Hf₀.₅Zr₀.₅O₁.₄₅N₀.₃₆ in contact with GaN by ML-r2SCAN with hybrid band edges (remark: a learned potential made the glass; this method failed a lab check) => electron barrier height 1.0 eV
Zr₀.₆Al₀.₄O₁.₈ in contact with Si by ML-r2SCAN with hybrid band edges (remark: a learned potential made the glass; this method failed a lab check) => electron barrier height 1.3 eV
amorphous Ta0.6Mg0.4O1.9 on monolayer MoS2 by ML-r2SCAN with hybrid band edges (remark: a learned potential made the glass; this method failed a lab check) => electron barrier height 2.0 eV
Si₀.₆Pr₀.₄N₁.₂ in contact with 4H-SiC by ML-r2SCAN with hybrid band edges (remark: a learned potential made the glass; this method failed a lab check; 4f levels left out) => electron barrier height 0.5 eV
Sn₀.₆B₀.₄O₁.₈ in contact with 4H-SiC by ML-r2SCAN with hybrid band edges (remark: a learned potential made the glass; this method failed a lab check) => electron barrier height -1.1 eV
Ga₂O₃ in contact with InSb by ML-r2SCAN with hybrid band edges (remark: a learned potential made the glass; this method failed a lab check) => electron barrier height 1.0 eV
Ti₀.₉Be₀.₁O₁.₉ in contact with 4H-SiC by ML-r2SCAN with hybrid band edges (remark: a learned potential made the glass; this method failed a lab check) => electron barrier height -0.4 eV
amorphous B0.6Nb0.4O1.9 on InAs by ML-r2SCAN with hybrid band edges (remark: a learned potential made the glass; this method failed a lab check) => electron barrier height 2.5 eV
HfBeO₃ in contact with GaN by ML-r2SCAN with hybrid band edges (remark: a learned potential made the glass; this method failed a lab check) => electron barrier height 2.2 eV
amorphous Hf0.9Si0.1O2 on Ga2AsP by ML-r2SCAN with hybrid band edges (remark: a learned potential made the glass; this method failed a lab check) => electron barrier height 1.8 eV
Tm₀.₉Hf₀.₁O₁.₅₅ in contact with 4H-SiC by ML-r2SCAN with hybrid band edges (remark: a learned potential made the glass; this method failed a lab check; 4f levels left out) => electron barrier height 0.1 eV
amorphous Tb0.8Ti0.2O1.6 on Si3Ge by ML-r2SCAN with hybrid band edges (remark: a learned potential made the glass; this method failed a lab check; 4f levels left out) => electron barrier height 1.7 eV
La₀.₆Hf₀.₄O₁.₇ in contact with 4H-SiC by ML-r2SCAN with hybrid band edges (remark: a learned potential made the glass; this method failed a lab check) => electron barrier height 0.4 eV
amorphous La0.7Ta0.3O1.8 on Si by ML-r2SCAN with hybrid band edges (remark: a learned potential made the glass; this method failed a lab check) => electron barrier height 1.8 eV
Al₀.₉Hf₀.₁O₁.₁₃N₀.₂₈ in contact with InAlAs₂ by ML-r2SCAN with hybrid band edges (remark: a learned potential made the glass; this method failed a lab check) => electron barrier height 1.7 eV
Be₀.₆Ge₀.₄O₁.₄ in contact with GaN by ML-r2SCAN with hybrid band edges (remark: a learned potential made the glass; this method failed a lab check) => electron barrier height 1.8 eV
amorphous Ti0.7P0.3O2.15 on monolayer MoS2 by ML-r2SCAN with hybrid band edges (remark: a learned potential made the glass; this method failed a lab check) => electron barrier height 0.7 eV
GeO₁.₂₂N₀.₅₂ in contact with SiGe by ML-r2SCAN with hybrid band edges (remark: a learned potential made the glass; this method failed a lab check) => electron barrier height 0.6 eV
Sc₀.₇Hf₀.₃O₁.₆₅ in contact with GaN by ML-r2SCAN with hybrid band edges (remark: a learned potential made the glass; this method failed a lab check) => electron barrier height 1.8 eV
Hf₀.₅Ge₀.₅O₁.₄₅N₀.₃₆ in contact with 4H-SiC by ML-r2SCAN with hybrid band edges (remark: a learned potential made the glass; this method failed a lab check) => electron barrier height 0.4 eV
Y₀.₆Ta₀.₄O₁.₉ in contact with 1L-MoS₂ by ML-r2SCAN with hybrid band edges (remark: a learned potential made the glass; this method failed a lab check) => electron barrier height 2.6 eV
Tm₀.₈Dy₀.₂O₁.₅ in contact with GaN by ML-r2SCAN with hybrid band edges (remark: a learned potential made the glass; this method failed a lab check; 4f levels left out) => electron barrier height 1.3 eV
AlLuO₃ in contact with Si by ML-r2SCAN with hybrid band edges (remark: a learned potential made the glass; this method failed a lab check) => electron barrier height 1.7 eV
Hf₀.₇Tb₀.₃O₁.₅₉N₀.₁₈ in contact with 4H-SiC by ML-r2SCAN with hybrid band edges (remark: a learned potential made the glass; this method failed a lab check; 4f levels left out) => electron barrier height 0.5 eV